Approximate values from a learned model for possibly hypothetical materials (not calculations)

With ML-PBEsol + SOC, we obtain for tetragonal Al$_8$Co$_4$Y (space group I4/mmm, #139) a bulk resistivity at room temperature of 27 μΩ·cm.